compound  theory  remark  estimated Tauc gap [eV]
non-crystalline 51.9BaO-20Ta₂O₅-14.1Y₂O₃-14.1Al₂O₃ (mol%)  ML-r2SCAN with HSE06's shift  a learned potential made the glass; this method failed a lab check  5.25
non-crystalline Si₀.₆₉Mg₀.₂₃B₀.₀₈O₁.₁₉₅N₀.₃₅₇  ML-r2SCAN with HSE06's shift  a learned potential made the glass; this method failed a lab check  5.66